crystal; symmetry; method; mean atomic volume [Å³/atom]
orthorhombic ordered MgZnZr0.5Ti2.5O8; Pca21; ML-r2SCANh; 11
monoclinic AgMg7Hg23BS32; Cm; ML-HSEsol; 24
orthorhombic Co3Ni; Pmma; ML-DFT-r2SCAN; 11
orthorhombic Sc7Cu6Ir2Se6; Amm2; ML-DFT-r2SCAN; 17
tetragonal La2Na2O2SeTe; P4mm; ML-DFT-r2SCAN; 23
triclinic Ba3Er3MgCdI16; P-1; ML-r2SCAN+rVV10; 42
orthorhombic C11H14OW; Pmmm; ML-r2SCAN+rVV10; 9.1
rhombohedral Y6La2As2Te5; R-3m; ML-r2SCAN+rVV10; 29
monoclinic Ce4YOHf4; C2/m; ML-r2SCAN+rVV10; 24
hexagonal MgPtSi; P-62m; ML-DFT-r2SCAN; 16
orthorhombic SrCo3(PTe4)3; Imma; ML-DFT-r2SCAN; 29
orthorhombic KLaZnTe3; Cmcm; ML-HSEsol; 35